* ScSnO in R-3m, (11-20) surface: ML-r2SCAN E_vac − E_F 3.6 eV
* ZnFeSi7Ge14B7Ru14 in P4/mmm: ML-r2SCAN Drude plasma frequency 2.5 eV